At the ML-DFT (r2SCAN) level, Pd5GaSe (No. 123) shows a C44 of 52.4 GPa.